Please note that all values here are machine-learned estimates of the indicated method's results, not actual calculations or measurements. Some random noise has been added.

The ML-estimated HSE06 result for the defect-defect binding energy of the nearest-neighbour configuration of the Si monovacancy and Mo substituting for Zr in zircon, ZrSiO4 (remark: all defects neutral) is about 3.92 eV.
We consider the B_W substitutional defect in the first coordination shell of a vacancy left by a missing S atom in bulk 2H-WS2 (remark: all defects neutral), for which the ML-estimated HSE06 defect-defect binding energy is 1.54 eV.
Note on Cu(111) on TiN(001) (rock salt structure) with 2.8 B atoms per square nanometre between them (remark: this method has passed no lab check, and failed one on pairs that react): relaxed work of adhesion with ML-estimated r2SCAN+rVV10 is 2.64 J/m².
Next is the first-neighbour pair formed by the V_B defect and Hf at a site normally held by B in cubic BN, where ML-estimated HSE06 puts the complex binding energy (sum of the two neutral formation energies minus that of the neutral pair) at about 5.9 eV.
At the ML-estimated r2SCAN level, the dopant segregation energy (positive if the dopant prefers the semiconductor interior to every interface site) for an extra O atom between lattice sites placed at the amorphous Ga2O3-on-Ge(001) interface (remark: an idealized interface; a learned potential made the glass) is -2.6 eV.
Within ML-estimated r2SCAN+rVV10, the relaxed separation energy per unit area for the In(101)/C54-type TiSi2(010) interface with 3.7 Cl atoms per square nanometre (remark: this method has passed no lab check, and failed one on pairs that react) comes to about 0.8 J/m².
The short answer is that the ML-estimated HSE06 neutral binding energy (referenced to the two isolated neutral defects, positive if pairing is favoured) for the V_O defect next to C at a site normally held by La in rhombohedral LaAlO3 is 1.21 eV.
[ML-estimated HSE06] The association energy (energy released on pairing, with all species neutral) for a complex of one Mn atom in an interstitial position and Y substituting for Ge at nearest-neighbour separation in germanium is 2.2 eV.
